# room-temperature ML-estimated band gap energy for Ag3CeK2O4
value = '1.10 eV'
# room-temperature ML-estimated band gap energy for Li2Te7Al4
value = '2.62 eV'
# room-temperature ML-estimated Debye temperature for P6/mmm La2TiNi9
value = '360 K'
# room-temperature ML-estimated band gap energy for ordered NaInTe$_{0.5}$S$_{1.5}$
value = '2.85 eV'
# room-temperature ML-estimated band gap energy for PdCl$_{0.1}$Br$_{1.9}$
value = '1.60 eV'
# room-temperature ML-estimated conduction-band effective mass for Cd$_{1.45}$In$_{1.1}$Sn$_{0.405}$Ti$_{0.045}$O$_4$
value = '0.300 m0'
# room-temperature ML-estimated band gap energy for ZnGe$_3$TeP$_2$H$_{10}$
value = '3.23 eV'
# room-temperature ML-estimated band gap energy for Tm0.768Bi0.192Te
value = '0.37 eV'